Predictions of a model fitted to DFT for known or invented materials (not simulated directly)

Within ML-r2SCAN+rVV10, Im-3m Mo(110) on F-43m ZnS(110) (remark: this method failed a lab check) is found to have a work per unit area to separate the interface into two free surfaces of 2.18 J m⁻².
HfSiOxNy glass (Hf:Si = 61:39, O:N = 57:43) was studied in ML-r²SCAN (remark: a learned potential made the glass), where its static dielectric constant equals 15.9.
Within ML-r2SCAN with HSE06 band edges, the point defect Ga_O in BaO (barium oxide) (space group #194) (remark: further charges may be stable) is found to have a (0/1−) level relative to the valence band maximum of 2.68 eV.
Within ML-RPBE, Ca3Au4Ge4(1 2 3) (space group #71) is found to have a RPBE-calculated hydrogen adsorption energy ΔE_H* of -0.01 eV.
Within ML-r²SCAN, Cd2InIr4 (space group #160) is found to have a heat of formation of -0.02 eV atom⁻¹.
Ca (111) on Si2N2O (010) was studied in ML-r2SCAN+rVV10 with HSE06 band edges (remark: this method failed a lab check), where its n-SBH equals 2.96 eV.
Sr8SiSb3Ru6Au18(0001) (space group #166) was studied in ML-r²SCAN, where its WF equals 3.66 eV.
Within ML-r²SCAN, Ag6NiRh5 (space group #65) is found to have a predicted electronic band gap of 0.00 eV.
Mo(110) on Ta-ended TaN(10−12) (tungsten carbide structure) was studied in ML-r2SCAN+rVV10 (remark: this method failed a lab check), where its reversible work per unit area to separate the interface into two free surfaces equals 4.56 J m⁻².
CsCaInS3(1 1 0) (space group #15) (from the bulk band edges) was studied in ML-r²SCAN, where its ionization potential equals 4.78 eV.
Within ML-r2SCAN with HSE06's shift, Al0.38Ti0.35Hf0.19Mg0.08O1.73 glass (remark: a learned potential made the glass; this method failed a lab check) is found to have a predicted Tauc bandgap Eg of 4.32 eV.
Within ML-r²SCAN, Zn4NiRh5 (space group #123) is found to have a plasma frequency of 5.63 eV.
Within ML-HSE06 + spin-orbit coupling, InP/In0.3125Al0.375Ga0.3125As on GaAs(001) (remark: this method failed a lab check) is found to have a valence band lineup (InP measured from In0.3125Al0.375Ga0.3125As) of -0.22 eV.
Ia-3 In2O3(100) on F-43m HoAuSn(110) was studied in ML-r2SCAN+rVV10 with HSE06 band edges (remark: 4f levels left out), where its valence band lineup (In2O3 measured from HoAuSn) equals -3.22 eV.
Within ML-r2SCAN+U, the point defect V_O× in SrMo2O7 (space group #14) (O-rich) is found to have a ΔEf of 3.83 eV.
Mo and Cu on each other's sites in MoCu3 (space group P63/mmc) (charge: 0) was studied in ML-r²SCAN, where its site-exchange energy for two neighboring atoms equals 1.40 eV.
Within ML-r2SCAN+U, CaAlInMoO6 (space group #7) is found to have a hole effective mass mp* of 6.7 m0.
Within ML-r2SCAN+rVV10, Bi0.2Ge0.14As0.2S0.46 glass (remark: a learned potential made the glass) is found to have a modulus of elasticity of 22.1 GPa.
Ge0.18Si0.04As0.48Te0.3 glass was studied in ML-r2SCAN+D3 (remark: a learned potential made the glass), where its E_form equals 0.09 eV atom⁻¹.
Within ML-r²SCAN, crystalline HfW on amorphous ZrO2 (remark: a learned potential made the glass; this method failed a lab check) is found to have an effective work function of 3.62 eV.
Rb2AlH5 (space group P4/mmm) was studied in ML-HSE, where its predicted electronic band gap equals 3.25 eV.
Within ML-r²SCAN, Hf2CoMnSb2 (space group I-42d) (remark: without LO-TO splitting) is found to have a top zone-centre optical mode of 263 cm-1.
Within ML-HSE06 + spin-orbit coupling, the InGaAs (In fraction 0.5625)/InP heterojunction, coherently strained to (001)-oriented Al0.875Ga0.125Sb (remark: this method failed a lab check) is found to have a conduction band lineup (InP measured from In0.5625Ga0.4375As) of 0.42 eV.
CaLa2Ge2S8 (space group Cc) was studied in ML-r2SCAN+rVV10, where its hole effective mass mp* equals 2.97 m0.